Estimated by a model fitted to DFT

| Compound | Space group | Case | Method | Remark | Result |
|---|---|---|---|---|---|
| monoclinic HfO2 | - | W_Hf-Cr_i complex | ML-HSE06 | - | E_B (neutral) 0.62 eV |
| GeO2 | - | Nb on interstitial sites [+2], α-quartz | ML-predicted r2SCAN | - | migration barrier 0.87 eV |
| 2H-WSe2 | - | Zn on W's site next to interstitial H | ML-estimated HSE06 | - | binding energy when E_F lies at mid-gap 1.24 eV |
| SiC | F-43m | S on interstitial sites, q = -2, 3C | estimated r2SCAN | - | migration energy 1.89 eV |
| zinc-blende ZnSe | - | Mn at an interstitial site in the first coordination shell of an extra Ni atom between lattice sites | estimated HSE06 | - | neutral complex dissociation energy 0.38 eV |
| wurtzite AlN | P63mc | first-neighbour pair formed by As on the N sublattice and a vacancy on the N sublattice | ML-estimated HSE06 | shallow levels aren't counted | transition level above valence band (-1/-2) 5.37 eV |
| 2H-WS2 | P63/mmc | V_S-Li_i pair | surrogate HSE06 | - | binding energy (positive if they attract) (v_S(-1) + Li_i(+1) + e⁻ → v_S–Li_i(-1)) 1 eV |
| BN | F-43m | Ca_B-Ge_B complex | surrogate HSE06 | - | neutral complex dissociation energy 5.15 eV |
| zinc-blende InP | - | C on In's site next to W on In's site | surrogate HSE06 | - | binding energy (attraction positive) for C_In(+1) + W_In(+2) → C_In–W_In(+3) 0 eV |
| θ-Al2O3 | - | extra H atom between lattice sites adjacent to an extra Cu atom between lattice sites | ML-estimated HSE06 | shallow levels aren't counted | (+3/+2) level measured from the valence band maximum 1.47 eV |
| GaP | F-43m | N_P–V_P pair carrying total charge -1, zinc-blende | surrogate r2SCAN | - | energy barrier for diffusion (excluding formation) 2.63 eV |
| α-quartz SiO2 | - | Sc_Si substitution paired with an Y atom occupying a Si site | estimated HSE06 | shallow levels aren't counted | ε(0/-1) above the valence band maximum 2.02 eV |